Surrogate-model predictions

compound; functional; remark; work of separation [J/m²]
chromium monoboride (010) on a MgSe2 (100) substrate; ML-r2SCAN+rVV10; this method failed a lab check: work of separation; 2.39
nickel monoboride (010) on a silver subfluoride (10-10) substrate; ML-r2SCAN+rVV10; -; 1.91
Pm-3m PrHg(110) on P63mc AlN(11-20); ML-r2SCAN+rVV10; this method failed a lab check: work of separation; 1.49
δ-NbN (100) on a hafnium diboride (0001) substrate; ML-r2SCAN+rVV10; -; 3.73